Machine-learning estimates, not calculations

I41/a HfGeO4(001) on Pca21 ZrO2(110); ML-predicted r2SCAN+rVV10; work of separation: 2.1 J/m²
Y (0001)/Mo-ended cubic perovskite-structured SrMoO3 (001); ML-predicted r2SCAN+rVV10 (remark: this method has passed no lab check, and failed one on pairs that react); work of separation: 2.8 J/m²
Pd4Se (110)/Ag2BaS2 (0001) stack; ML-predicted r2SCAN+rVV10 (remark: this method failed a lab check: work of separation); work of separation: 1.8 J/m²
Ni3Se2 (10-11)/PdSi (101) stack; ML-predicted r2SCAN+rVV10; work of separation: 1.6 J/m²
Hf3Al3C5 (0001)/hexagonal CdSe (0001)B stack; ML-predicted r2SCAN+rVV10 (remark: this method failed a lab check: work of separation); work of separation: 2 J/m²
P-6m2 MoP(0001) on P-3m1 Li2CeP2(0001); ML-predicted r2SCAN+rVV10 (remark: this method failed a lab check: work of separation); work of separation: 2.5 J/m²
Pd3B (010)/Co2Si (001) stack; ML-predicted r2SCAN+rVV10; work of separation: 3.2 J/m²
TiSi2 (021) (Cmcm)/PtGe (001) stack; ML-predicted r2SCAN+rVV10; work of separation: 2.2 J/m²
Si (100)/LiI (100) stack; ML-predicted r2SCAN+rVV10; work of separation: 0.5 J/m²
SnS2 (0001)/Ca2Pt3O8 (0001) stack; ML-predicted r2SCAN+rVV10; work of separation: 0.6 J/m²
P-3m1 SiTe2(10-10) on Fm-3m Al(110); ML-predicted r2SCAN+rVV10; work of separation: 0.9 J/m²
Fe3O4 (100)/SrNbO3 (010) stack; ML-predicted r2SCAN+rVV10; work of separation: 2.7 J/m²
HoS (100)/NaErS2 (10-14) stack; ML-predicted r2SCAN+rVV10 (remark: this method failed a lab check: work of separation); work of separation: 1.5 J/m²
LaZn (100)/NiSi (011) stack; ML-predicted r2SCAN+rVV10; work of separation: 3 J/m²
Hf2Si (211)/TaSb2 (20-1) stack; ML-predicted r2SCAN+rVV10; work of separation: 2.3 J/m²
Im-3m Nb(110) on Pm-3m YbIn(110); ML-predicted r2SCAN+rVV10; work of separation: 2.8 J/m²